Estimates for ideal, clean interfaces

According to ML-predicted r2SCAN+rVV10, ThRh3(110) (Pm-3m)/Pd3Sn(111) (Pm-3m) has a work of separation per unit area of 3.43 J/m².